Machine-learning estimates for known or invented materials (not simulated directly):

[ML-r²SCAN] P2ZnW [No. 44]: electronic density of states at the Fermi level N(E_F) = 0.20 per eV per atom
[ML-r²SCAN] Sr8Al [I4/mmm]: electronic density of states at the Fermi level N(E_F) = 0.8 per eV per atom
[ML-r²SCAN+rVV10] K2Cr3S6 [No. 12]: electronic density of states at the Fermi level N(E_F) = 0.42 per eV per atom
[ML-r²SCAN] MgRu2Zn2 [No. 63]: electronic density of states at the Fermi level N(E_F) = 0.36 per eV per atom
[ML-r²SCAN] Sr4In3Tl [No. 8]: electronic density of states at the Fermi level N(E_F) = 0.46 per eV per atom
[ML-r²SCAN] La9Th6In5Ga10 [No. 160]: electronic density of states at the Fermi level N(E_F) = 0.60 per eV per atom
[ML-r²SCAN] Pd5ZnAl2 [No. 141]: electronic density of states at the Fermi level N(E_F) = 0.28 per eV per atom
[ML-r²SCAN] Pt4Ta3 [No. 15]: electronic density of states at the Fermi level N(E_F) = 0.53 per eV per atom
[ML-r²SCAN] LiLaAgPt2 [No. 131]: electronic density of states at the Fermi level N(E_F) = 0.31 per eV per atom
[ML-r²SCAN] K10Co6O [P-31m]: electronic density of states at the Fermi level N(E_F) = 0.40 per eV per atom
[ML-r²SCAN] TiAlAu14 [No. 123]: electronic density of states at the Fermi level N(E_F) = 0.41 per eV per atom
[ML-r²SCAN] Ti5TaFe4 [No. 123]: electronic density of states at the Fermi level N(E_F) = 0.42 per eV per atom
[ML-r²SCAN] Zr4NiSb2 [No. 140]: electronic density of states at the Fermi level N(E_F) = 0.69 per eV per atom
[ML-r²SCAN] TiZrPtP [No. 216]: electronic density of states at the Fermi level N(E_F) = 0.59 per eV per atom
[ML-r²SCAN] Ga6ON5 [C2/m]: electronic density of states at the Fermi level N(E_F) = 0.09 per eV per atom
[ML-r²SCAN] Sr3Ag4Ga4 [No. 217]: electronic density of states at the Fermi level N(E_F) = 0.60 per eV per atom